Machine-learning estimates, not calculations

Formula & Theory & Remark & Ideal work of separation [J/m²] \\
\hline
TiAl$_3$ (101) with a V$_2$AlC (0001) overlayer & ML-predicted r²SCAN+rVV10 & - & 4.21 \\
Cmcm BaPd(010) on I41/a SrWO4(112) & ML-predicted r²SCAN+rVV10 & this method failed a lab check: work of separation & 0.59 \\
RuSi (110) with a LaTe (100) overlayer & ML-predicted r²SCAN+rVV10 & this method failed a lab check: work of separation & 2.11 \\
CaZrO$_3$ (100) with a Ca$_2$SnO$_4$ (101) overlayer & ML-predicted r²SCAN+rVV10 & - & 1.38 \\
Nb$_3$B$_2$ (110) with a Bi (01$\bar{1}$2) overlayer & ML-predicted r²SCAN+rVV10 & - & 2.91 \\
IrGe (011) with a Rh (111) overlayer & ML-predicted r²SCAN+rVV10 & - & 3.53 \\
W (110)–wurtzite-structured AlN (10$\bar{1}$0) interface & ML-predicted r²SCAN+rVV10 & this method failed its lab check & 3.32 \\
Nb (110)–SnO2-terminated cubic perovskite-structured BaSnO$_3$ (001) interface & ML-predicted r²SCAN+rVV10 & this method failed a lab check: a work of adhesion's change between two substrates & 3.46 \\
Nd$_2$O$_2$Te (103) with a Cu$_2$SnTe$_3$ (010) overlayer & ML-predicted r²SCAN+rVV10 & this method failed a lab check: work of separation & 0.55 \\
Pt (100) with a CoSn$_2$ (100) overlayer & ML-predicted r²SCAN+rVV10 & - & 3.51 \\
Cmcm TiSi2(001) on I-42d AgGaSe2(110) & ML-predicted r²SCAN+rVV10 & this method failed a lab check: work of separation & 1.11 \\
SrTiO$_3$ (100) with a NdHg (110) overlayer & ML-predicted r²SCAN+rVV10 & this method failed a lab check: work of separation & 1.89 \\
P6/mmm AlB2(10-11) on Pnnm FeAs2(010) & ML-predicted r²SCAN+rVV10 & this method failed a lab check: work of separation & 1.45 \\
SmRh (110) with a ScAl$_3$ (100) overlayer & ML-predicted r²SCAN+rVV10 & - & 2.88 \\
Ni (001)–BaO-terminated cubic perovskite-structured BaTiO$_3$ (001) interface & ML-predicted r²SCAN+rVV10 & this method failed a lab check: a work of adhesion's change between two substrates & 0.77 \\
CaHI (001) with a Mg (10$\bar{1}$0) overlayer & ML-predicted r²SCAN+rVV10 & this method failed a lab check: work of separation & 0.18 \\